Learned estimates of DFT results for known or invented materials

According to ML-DFT-r2SCAN, a monoclinic Zr₂V₃Ga₆Pt₂O(011) slab [Pm] has a surface energy per unit area of 1.57 J/m2.

According to ML-DFT-r2SCAN, the (Tc_Ti + Ti_Tc) defect complex in monoclinic Ti₇TcO₁₆ [C2/c] (charge: 0) has a defect formation energy E_form of a closely spaced antisite pair of -0.06 eV.

According to ML-r2SCAN+rVV10 with HSE06 band edges, S-site C in tetragonal Be₅SeS₄ [I4̄m2] (remark: further charges may be stable) has a (0/-1) acceptor level above the valence band of 0.91 eV.

At the ML-r2SCAN+U level, hexagonal BaMnSi₃O₉ [P6̄c2] shows a CBM effective mass of 16.0 m₀.

According to ML-DFT-r2SCAN, a tetragonal Y₂Rh₄HfSi₄(213) slab [I4/mmm] has an electron work function of 3.99 eV.

According to ML-r2SCAN+rVV10 with HSE06 band edges, 1L PbI₂ supported on ZrSiSe (remark: this method failed a lab check) has a Schottky barrier Φn of 0.70 eV.

According to ML-r2SCAN+rVV10 with HSE06 band edges, 1L α-In₂Se₃ (octahedral In down) supported on Mg(0001) (remark: this method failed a lab check) has a Schottky barrier Φn of -0.30 eV.

According to ML-r2SCAN+rVV10 with HSE06 band edges, cubic La(100) on an orthorhombic Sb₂Se₃(101) substrate, fit 2 (remark: this method failed a lab check) has a Schottky barrier Φn of 0.35 eV.

At the ML-DFT-r2SCAN level, triclinic Ag₂SeF₅ [P1] shows a bulk modulus B0 of 24.3 GPa.

According to ML-DFT-r2SCAN, a dilute Fe impurity in hexagonal copper (Cu) [P6₃/mmc] has a ΔH_sol (elemental solute reference) of 0.76 eV.

At the ML-r2SCAN+rVV10 with HSE06 band edges level, a paraelectric BaAl₂O₄(0001)/hexagonal BeO(0001)A heterostructure shows a valence-band edge of BaAl₂O₄ above that of BeO of 0.37 eV.

At the ML-DFT-r2SCAN level, Ag5Al7 [Pmm2] shows a bare plasma frequency ωpl of 6.61 eV.